{"compound": "(0 3 1) orthorhombic OsSb2 surface", "space_group": "Immm, orthorhombic", "method": "ML-RPBE", "E_ads of CO (RPBE) [eV]": -1.85}
{"compound": "In0.25Ga0.75As/In0.5625Ga0.4375As on InP(001)", "method": "ML-HSE06 + SOC", "remark": "this method failed a lab check", "band offset VBM(In0.25Ga0.75As) − VBM(In0.5625Ga0.4375As) [eV]": 0.08}